Surrogate-model predictions

## 4H-SiC (P63mc), In-on-Si substitution as a nearest neighbour of one N atom in an interstitial position
estimated HSE06 results
reaction energy gain for In_Si(-1) + N_i(0) → In_Si–N_i(-1): 0.03 eV

## alpha-Al2O3 (R-3c), Li substituting for Al adjacent to Na on the Al sublattice
ML-estimated HSE06 results
remark: shallow levels aren't counted
transition level above valence band (0/-1): 1.55 eV

## bulk 2H-WSe2, Ga on W's site next to Si on W's site
ML-predicted HSE06 results
remark: shallow levels aren't counted
E(-2/-3) − E_VBM: 0.94 eV

## HfZrO4 (Pc), Ga on Hf's site next to interstitial Na, an ordered alloy
surrogate HSE06 results
remark: shallow levels aren't counted
ε(0/-2) − E_V: 5.05 eV

## CaF2 (Fm-3m), Sn_Ca substitution paired with interstitial F
estimated HSE06 results
energy released by the reaction Sn_Ca(-2) + F_i(-1) → Sn_Ca–F_i(-3): -0.61 eV

## zinc-blende GaP (F-43m), Te at a site normally held by P in the first coordination shell of Hf at a site normally held by Ga
ML-HSE06 results
remark: shallow levels aren't counted
energy of the +2/0 transition above the valence band top: 2.11 eV

## BeO (P63mc), interstitial Fe atoms with charge +3, wurtzite
ML-predicted HSE06 results
kinetic barrier to long-range diffusion: 1.59 eV

## alpha-quartz SiO2, Ba_Si-V_O complex
ML-predicted HSE06 results
binding energy (positive if they attract) (Fermi level at the valence band's top): 2.72 eV

## monoclinic HfO2 (P21/c), nearest-neighbour pair of the C-on-O substitution and Cu at a site normally held by Hf
ML-predicted HSE06 results
fixed-charge binding energy (q = -4): 0.04 eV

## zinc-blende SiGe, In-on-Ge substitution paired with the F-on-Ge substitution at nearest-neighbour distance, an ordered alloy
surrogate HSE06 results
neutral complex dissociation energy: 1.72 eV

## InP (F-43m), vacancy-assisted Cl on P sites (with V_P), q = +1, zinc-blende
ML-predicted r2SCAN results
migration barrier: 2.17 eV

## monoclinic ZrO2, Re atom occupying a Zr site next to Ti at a Zr site
ML-estimated HSE06 results
complex binding energy, Re_Zr(-1) + Ti_Zr(-1) → Re_Zr–Ti_Zr(-2): 0 eV

## diamond-cubic germanium, vanadium interstitial defect paired with Se on a lattice site
ML-predicted HSE06 results
binding energy (energy released on pairing) for neutral defects: 0.81 eV

## InGaZnO4 (P2/m), first-neighbour pair formed by the Ti_Zn substitutional defect and the Zn vacancy, an ordered alloy
ML-HSE06 results
equilibrium binding energy at the valence band's top: -0.71 eV

## ZnSe, Fe(i), q = +1, zinc-blende
ML-r2SCAN results
diffusion barrier: 0.37 eV

## TiC (Fm-3m), Sb_Ti with a neighbouring V_Ti, rock-salt
surrogate r2SCAN results
migration barrier: 5.13 eV